Surrogate-model predictions.

At the ML-HSE06 + SOC level, the interface of AlGaN (43.75% Al) with In$_{0.0625}$Al$_{0.3125}$Ga$_{0.625}$N, (0001) orientation, at the in-plane lattice constant of AlN (remark: this method failed a lab check) shows a hole barrier from the first layer into the second of -0.28 eV. At the ML-HSE06 + SOC level, the interface of SiGe (87.5% Ge) with Sn$_{0.46875}$Ir$_{0.53125}$, (001) orientation, at the in-plane lattice constant of GaAs (remark: this method failed a lab check) shows a hole barrier from the first layer into the second of 0.41 eV. At the ML-HSE06 + SOC level, CdS0.3125Se0.6875/AlSb on InP(001) (remark: this method failed a lab check) shows a hole barrier from the first layer into the second of -1.46 eV. According to ML-HSE06 + SOC, the interface of HgZnS (37.5% Hg) with InAlSb (31.25% In), (110) orientation, at the in-plane lattice constant of Ge (remark: this method failed a lab check) has a hole barrier from the first layer into the second of -2.03 eV. According to ML-HSE06 + SOC, the interface of AlAsSb (31.25% Sb) with InAlAs (56.25% In), (110) orientation, at the in-plane lattice constant of Ge (remark: this method failed a lab check) has a hole barrier from the first layer into the second of 0.08 eV. According to ML-HSE06 + SOC, the interface of In$_{0.375}$Ga$_{0.625}$As$_{0.75}$P$_{0.25}$ with InAlAs (31.25% In), (001) orientation, at the in-plane lattice constant of InAs (remark: this method failed a lab check) has a hole barrier from the first layer into the second of 0.29 eV. According to ML-HSE06 + SOC, the interface of HgZnSe (50% Hg) with GeSn (6.25% Sn), (001) orientation, at the in-plane lattice constant of In$_{0.5}$Al$_{0.5}$P (remark: this method failed a lab check) has a hole barrier from the first layer into the second of -0.91 eV. At the ML-HSE06 + SOC level, the interface of ZnCdSe (37.5% Zn) with In$_{0.6875}$Al$_{0.25}$Ga$_{0.0625}$As$_{0.5}$P$_{0.5}$, (001) orientation, at the in-plane lattice constant of InAs (remark: this method failed a lab check) shows a hole barrier from the first layer into the second of -0.55 eV. According to ML-HSE06 + SOC, the interface of Al$_{0.75}$Ga$_{0.25}$As$_{0.25}$Sb$_{0.75}$ with Si, (001) orientation, at the in-plane lattice constant of Si$_{0.5}$Ge$_{0.5}$ (remark: this method failed a lab check) has a hole barrier from the first layer into the second of 0.83 eV. At the ML-HSE06 + SOC level, Si0.40625Ge0.5Sn0.09375/In0.25Al0.3125Ga0.4375As on Si0.5Ge0.5(001) (remark: this method failed a lab check) shows a hole barrier from the first layer into the second of 0.45 eV. At the ML-HSE06 + SOC level, In0.0625Al0.9375As/AlSb on AlSb(110) (remark: this method failed a lab check) shows a hole barrier from the first layer into the second of -0.36 eV. At the ML-HSE06 + SOC level, the interface of AlAsSb (93.75% Sb) with In$_{0.5}$Al$_{0.5}$As$_{0.5}$P$_{0.5}$, (001) orientation, at the in-plane lattice constant of GaSb (remark: this method failed a lab check) shows a hole barrier from the first layer into the second of 0.36 eV. At the ML-HSE06 + SOC level, the interface of Al$_{0.875}$Ga$_{0.125}$As$_{0.5625}$P$_{0.4375}$ with In$_{0.0625}$Al$_{0.3125}$Ga$_{0.625}$As, (001) orientation, at the in-plane lattice constant of Ge (remark: this method failed a lab check) shows a hole barrier from the first layer into the second of -0.47 eV. At the ML-HSE06 + SOC level, the interface of Si with Si$_{0.65625}$Ge$_{0.21875}$Sn$_{0.125}$, (001) orientation, at the in-plane lattice constant of Si$_{0.75}$Ge$_{0.25}$ (remark: this method failed a lab check) shows a hole barrier from the first layer into the second of -0.55 eV. According to ML-HSE06 + SOC, the interface of AlP with GaAsSb (6.25% Sb), (001) orientation, at the in-plane lattice constant of GaAs (remark: this method failed a lab check) has a hole barrier from the first layer into the second of -1.05 eV. At the ML-HSE06 + SOC level, the interface of ZnMgSe (18.75% Zn) with InP, (001) orientation, at the in-plane lattice constant of In$_{0.6875}$Al$_{0.3125}$As (remark: this method failed a lab check) shows a hole barrier from the first layer into the second of -1.14 eV.